Estimated by a model fitted to DFT

- I4/mcm Hf2Ge(101) on Immm V3B4(001): ML-estimated r2SCAN+rVV10 work of separation 4.2 J/m^2